Task: estimate the ML-r2SCAN meta-GGA result for CdSnHBrO3 (space group P-3m1) (at 300 K).
Answer: monoisotopic lattice thermal conductivity 5 W/mK

Q: What does ML-r2SCAN with HSE06's shift give for amorphous Si49Ca29B15Y7 oxide (remark: a learned potential made the glass; this method failed a lab check)?
A: The predicted Eg (Tauc) is 6.6 eV.

Task: estimate the ML-HSE06 hybrid DFT result for YMnNiC2 (space group I-4m2, tetragonal).
Answer: predicted band gap 0.0 eV

Q: What does ML-r2SCAN meta-GGA give for a (121) slab of TiCo4Si2 (space group Pnnm, orthorhombic)?
A: The work function φ is 4.6 eV.

Task: estimate the ML-r2SCAN with HSE06's shift result for Si0.77Hf0.23O2 glass (remark: a learned potential made the glass; this method failed a lab check).
Answer: predicted Eg (Tauc) 6.4 eV

Task: estimate the ML-r2SCAN meta-GGA result for Mn2Zn5 (space group C2/c, monoclinic).
Answer: electron-phonon resistivity at 300 K 50 micro-ohm cm

Q: What does ML-r2SCAN with HSE06's shift give for amorphous Ge71Ta22La7 oxide (remark: a learned potential made the glass; this method failed a lab check)?
A: The predicted Eg (Tauc) is 5.0 eV.

Q: What does ML-r2SCAN+rVV10 give for RbSnBiS5 (space group P-3m1, trigonal)?
A: The CBM effective mass is 0.5 m_e.

Q: What does ML-r2SCAN meta-GGA give for yttrium orthoborate (space group P2_12_12_1, orthorhombic)?
A: The average linear thermal expansion coefficient at 300 K is 7 ppm/K.

Q: What does ML-r2SCAN meta-GGA give for the (101) surface of Sr2AlGe3 (space group Fmmm)?
A: The work function φ is 3.5 eV.

Q: What does ML-r2SCAN+rVV10 with HSE06 band edges give for N_S in arsenious sulfide (space group P-1, triclinic) (remark: further charges may be stable)?
A: The trap level Et − Ev (0/−1) is 0.8 eV.

Task: estimate the ML-r2SCAN+rVV10 result for Al2O3-SiO2-B2O3-ZrO2 glass (31.9 mol% Al2O3, 13 mol% B2O3 and 8.7 mol% ZrO2, balance SiO2) (remark: a learned potential made the glass).
Answer: Young modulus 85 GPa